Approximate values: calculated results with some random noise added.

[approximate HSE] The E_bind (neutral defects, energy released on pairing) for the Ti(Mg)-V(O) complex in MgO (magnesium oxide) is about 0.93 eV.
The segregation energy E_seg from the Si₀.₇₅Ge₀.₂₅ interior that approximate r²SCAN assigns to the Si₀.₇₅Ge₀.₂₅/Si(001) heterojunction with Sn on an interfacial Ge or Si site (0.42×10¹⁴/cm²) (remark: the alloy is an ordered stand-in) is about 0.02 eV.
Our approximate r²SCAN estimate of the transition level ε(+1/+4) measured from the VBM for C on N's site in wurtzite AlN (P63mc) (remark: C_N(+4) may not be converged) is -0.10 eV.
The approximate r²SCAN prediction for the segregation energy normalised per defect of the Σ27(115) boundary of Rh co-doped with H (interstitial site 1) and two F atoms (interstitial site 2 and the large-volume substitutional site) is about -1.99 eV.
Approximate r²SCAN | a crystalline titanium nitride gate electrode on amorphous alumina, with 2 O/nm² at the interface (remark: a learned potential made the glass) | work of separation with slabs frozen at the interface geometry | 2.64 J/m²
The metastable transition level ε(−1/0) measured down from the CBM that approximate HSE assigns to the point defect Ga(Mg) in MgO (magnesium oxide) is 1.20 eV.
Note on the Sn(In)-V(Ga) complex in CuAu-I ordered In₀.₅Ga₀.₅As (No. 115, ordered alloy) (remark: Sn_In–v_Ga can rearrange into a lower defect): transition level ε(−2/−1) measured from the VBM with approximate HSE is 0.1 eV.
According to approximate r2SCAN (VASP), the segregation energy normalised per defect for a Σ11(113) grain boundary in Co with N at interstitial site 1 (2-fold supercell) equals -0.5 eV.
The approximate HSE E_bind (neutral defects, energy released on pairing) for a vacancy of Mg next to a vacancy of Mg in MgO (Fm-3m) (remark: v_Mg–v_Mg(0) can rearrange into a lower defect; the host may rearrange around v_Mg–v_Mg(0)) is about 1.94 eV.
The short answer is that the approximate PBE0 transition level ε(−2/−1) measured from the VBM for the Hf(Si)-V(N) complex in β-silicon nitride is 5.10 eV.
The bulk-to-site segregation energy that approximate HSE06 with spin–orbit coupling assigns to P_Si at the a-Ti₀.₅₀(Si,Ge)0.50/Si₀.₅Ge₀.₅ contact (sample 7, plane 4, site 1, neighbours: 3 Ge, 1 Si) is -0.4 eV.
Approximate r²SCAN | Mo diffusing interstitially in corundum alumina (2+ charge state, unpaired electrons: 2) (remark: 1 of the search's elastic bands or relaxations gave no result, which could hide a lower path) | migration energy barrier along the [0 0 1] direction | 3.23 eV
System: the B(C)-V(C) complex in diamond (carbon); functional: approximate HSE; transition level ε(−2/−1) measured down from the CBM: about 1.0 eV.
We consider GaAs0.875P0.125/In0.75Ga0.25P on GaAs(001), for which the approximate HSE06 with spin–orbit coupling hole barrier from GaAs₀.₈₇₅P₀.₁₂₅ into In₀.₇₅Ga₀.₂₅P is about 0.58 eV.
The approximate HSE result for the energy change on moving the impurity from the main interface site to the Al site in the bulk of In₀.₅Al₀.₅As of Zn substituting for Al, Ga or In at the In₀.₅Al₀.₅As/In₀.₅Ga₀.₅As(001) interface (1.44×10¹⁴/cm²) is about 0.2 eV.
